Predictions of a model fitted to DFT for possibly hypothetical materials:

compound	symmetry	system	theory	result
Mg₂Si₂As₃P	C2, no. 5	at 300 K	ML-r2SCAN	κ_L (isotopically pure) 18.0 W/(m K)
Ca₄Np₂Pa₂Tl₄SnO₁₇	I4/mmm, no. 139	at 300 K	ML-r2SCAN	κ_L (isotopically pure) 1.58 W/(m K)
Mn₃ClF₅	Pbca, no. 61	at 300 K	ML-r2SCAN+U	κ_L (isotopically pure) 2.21 W/(m K)
LiInSb4	F222	temperature: 300	ML-r2SCAN+rVV10	isotopically pure average lattice thermal conductivity at 300 K (r2SCAN, BTE) 2.26 W/(m K)
CdTe₂	Pa3̄, no. 205	at 300 K	ML-r2SCAN	κ_L (isotopically pure) 0.80 W/(m K)
Sc₆Te₄Se₂O₃	C2/c, no. 15	at 300 K	ML-r2SCAN	κ_L (isotopically pure) 2.51 W/(m K)
Rh₂ZrO₅	P2₁/c, no. 14	temperature: 300	ML-r2SCAN	isotopically pure average lattice thermal conductivity at 300 K (r2SCAN, BTE) 12.1 W/(m K)
PbCdOBr₂	P2₁/c, no. 14	at 300 K	ML-r2SCAN	κ_L (isotopically pure) 0.69 W/(m K)
MgZrO3	Pnma	at 300 K	ML-r2SCAN	κ_L (isotopically pure) 4.1 W/(m K)
PrSc2Bi14As7Se16	P-1	at 300 K	ML-r2SCAN+rVV10	κ_L (isotopically pure) 1.00 W/(m K)
InScO₃	Cmcm, no. 63	temperature: 300	ML-r2SCAN	isotopically pure average lattice thermal conductivity at 300 K (r2SCAN, BTE) 9.2 W/(m K)
La₃ScSe₆	Cmc2₁, no. 36	-	ML-r2SCAN+rVV10	isotopically pure average lattice thermal conductivity at 300 K (r2SCAN, BTE) 1.68 W/(m K)
SrLuAgTe₃	Cmcm, no. 63	temperature: 300	ML-r2SCAN+rVV10	isotopically pure average lattice thermal conductivity at 300 K (r2SCAN, BTE) 1.05 W/(m K)
Pr₃Si₂O₇	P6₃, no. 173	at 300 K	ML-r2SCAN+U	κ_L (isotopically pure) 2.66 W/(m K)
K₂MnZr₃S₈	Fd3̄m, no. 227	-	ML-r2SCAN+rVV10	isotopically pure average lattice thermal conductivity at 300 K (r2SCAN, BTE) 1.69 W/(m K)
ZnBe4Se5	P1	temperature: 300	ML-r2SCAN+rVV10	isotopically pure average lattice thermal conductivity at 300 K (r2SCAN, BTE) 27.7 W/(m K)
Al₄CuAg₂AsS₆	P3m1, no. 156	temperature: 300	ML-r2SCAN	isotopically pure average lattice thermal conductivity at 300 K (r2SCAN, BTE) 2.51 W/(m K)
SiTe₈Se₇O₃₂	P1, no. 1	at 300 K	ML-r2SCAN	κ_L (isotopically pure) 1.29 W/(m K)
BaTa2Si4O14	Pc	temperature: 300	ML-r2SCAN	isotopically pure average lattice thermal conductivity at 300 K (r2SCAN, BTE) 2.06 W/(m K)
Cs₂PtF₆ (caesium hexafluoroplatinate(IV))	Fm3̄m, no. 225	at 300 K	ML-r2SCAN	κ_L (isotopically pure) 0.89 W/(m K)
CsYZnS₃	Cmcm, no. 63	-	ML-r2SCAN	isotopically pure average lattice thermal conductivity at 300 K (r2SCAN, BTE) 2.01 W/(m K)
Ca₂ZrO₄	C222, no. 21	temperature: 300	ML-r2SCAN+rVV10	isotopically pure average lattice thermal conductivity at 300 K (r2SCAN, BTE) 8.8 W/(m K)
Na₂NiO₃	Fddd, no. 70	at 300 K	ML-r2SCAN+U	κ_L (isotopically pure) 13.6 W/(m K)
RaMgCrF₇	P2₁/c, no. 14	at 300 K	ML-r2SCAN	κ_L (isotopically pure) 1.71 W/(m K)
ordered HgSe₁.₅S₀.₅	Pc, no. 7	-	ML-r2SCAN+rVV10	isotopically pure average lattice thermal conductivity at 300 K (r2SCAN, BTE) 0.48 W/(m K)
LiAsO3	R-3	-	ML-r2SCAN	isotopically pure average lattice thermal conductivity at 300 K (r2SCAN, BTE) 20.4 W/(m K)
PdPt4S5	Cccm	temperature: 300	ML-r2SCAN+rVV10	isotopically pure average lattice thermal conductivity at 300 K (r2SCAN, BTE) 44 W/(m K)
Cs2RbUF8	I-4m2	at 300 K	ML-r2SCAN+U	κ_L (isotopically pure) 0.75 W/(m K)
Li₂Ag₄B₃F₁₅	C2, no. 5	-	ML-r2SCAN	isotopically pure average lattice thermal conductivity at 300 K (r2SCAN, BTE) 0.59 W/(m K)
Ga₇Te₁₀	R32, no. 155	at 300 K	ML-r2SCAN+rVV10	κ_L (isotopically pure) 1.34 W/(m K)
ordered Mg₀.₇₅Zn₀.₂₅S	P4̄3m, no. 215	-	ML-r2SCAN+rVV10	isotopically pure average lattice thermal conductivity at 300 K (r2SCAN, BTE) 18.8 W/(m K)
Ba₃SnO₄	P2₁/c, no. 14	temperature: 300	ML-r2SCAN	isotopically pure average lattice thermal conductivity at 300 K (r2SCAN, BTE) 1.13 W/(m K)